Approximate values from a learned model for possibly hypothetical materials (not calculations).

According to an ML model of a dielectric-dependent hybrid + SOC, the Pb0.5Ba0.5HfO3/SrSn0.5Zr0.5O3 heterojunction on a (001) PbSnO3 substrate (remark: this method failed a lab check) has a hole barrier from the first layer into the second of 1.07 eV.